Source of all values: a machine-learned model estimating the named method's output, not calculations or measurements. Some random noise has been added.

The estimated HSE06 prediction for the trap binding energy (last interstitial only, all species neutral, positive if trapped) of the defect in α-Ge made by adding an interstitial Ta atom to the vacancy-centred Al4V cluster is about 2.43 eV.
[estimated r2SCAN] The relaxed separation work for the interface between Ag(111) and TaN-terminated Ta2N(-12-11) (ε-Fe2N structure) containing C at 1/2 monolayer coverage (remark: not checked against measurements) is about 0.92 J/m².
[estimated r2SCAN] The interface segregation energy (lowest-energy interface site minus semiconductor bulk site) for a single Ru interstitial at the Si(001) face beneath a layer of TaSn2 (remark: an idealized interface) is -2.1 eV.
For the relaxed separation work for the Nb(110)/Zr-terminated CaZrO3(010) (orthorhombic perovskite structure) interface after the addition of 5.5 atoms of P per square nanometre (remark: not checked against measurements), the estimated r2SCAN value is about 0.5 J/m².
Q: What is the estimated r2SCAN+rVV10 separation energy per unit area (after relaxation, impurity kept on the side that minimizes the energy) for the interface between Pd(001) and NbN(001) (rock salt structure) containing N impurities at 1.3e15 cm⁻² (remark: this method has passed no lab check, and failed one on pairs that react)? A: about 1.61 J/m².
